Neural-network predictions for possibly hypothetical materials.

We ran an ML model of the study of adsorption in HSE06 (starting from r2SCAN's structures) on SbCu3 (100) (Pm-3m, #221) and found that its adsorption energy of S by HSE06 is -0.6 eV.
We ran ML-r2SCAN+U and HSE06 on BSbO4 (Cmcm) and found that its electronic permittivity is 3.4.
We ran ML-r²SCAN on the AlGaSb2(110)–ScPd3 interface and found that its interface energy is 0.2 J/m².
We ran ML-HSE on SrCdTaN3 (Cc, #9) and found that its static dielectric constant is 12.
When WSe2 monolayer on a Zn(0001) electrode is calculated with ML-r2SCAN+rVV10 with HSE06 band edges (remark: this method failed a lab check), the electron barrier is 0.7 eV.
We ran ML-r²SCAN on Y3Ni4Ga2 (C2/m, #12) and found that its shear modulus is 33 GPa.
When Cs2Zn2O3 (C2/m, #12) is calculated with ML-HSE, the estimated band gap is 3.1 eV.
When amorphous CaO-doped HfO2 (11 mol% CaO) is calculated with ML-r2SCAN with HSE06's shift (remark: a learned potential made the glass; this method failed a lab check), the estimated Tauc gap is 5.5 eV.
When amorphous Ga49As29Te22 is calculated with ML-r²SCAN (remark: a learned potential made the glass), the static dielectric constant is 18.
When Zr(0001)/4H-structured SiC(11−20) is calculated with ML-r2SCAN+rVV10 with HSE06 band edges, the electron barrier is 1.4 eV.
We ran ML-r2SCAN+rVV10 on C10H5Cl2NO2 (P-1, #2) and found that its hole mass is 6 m_e.
When Ti2VZn (Fm-3m, #225) is calculated with ML-r²SCAN, the estimated band gap is 0.0 eV.
When amorphous B16N70Si14 is calculated with ML-r²SCAN (remark: a learned potential made the glass; the modulus is about 15% above a fully relaxed glass's), the Young's modulus is 180 GPa.
We ran ML-r2SCAN+U on PdCrO4 (010) (C2/c, #15) and found that its ionization potential is 7.2 eV.
We ran ML-r²SCAN on the AlN(000-1)–TaNi2 interface and found that its interface energy is 2.6 J/m².
When C6H4O2NBr (P-1) is calculated with ML-r²SCAN (remark: without LO-TO splitting), the highest zone-center phonon frequency is 3094 cm⁻¹.